According to ML-r2SCAN+rVV10, the (101) facet of UO2(WO4) (#14) has an ionisation energy of 8.5 eV. At the ML-r2SCAN meta-GGA level, the (111) surface of Ba10Nb2V3Ga5N20 (P21/c) shows an ionisation energy of 2.8 eV. According to ML-r2SCAN meta-GGA, Na4Ca12Ta3OsO24(100) (#8) has an ionisation energy of 2.9 eV. According to ML-r2SCAN+U, IrSiO3(22-1) (#15) has an ionisation energy of 5.7 eV.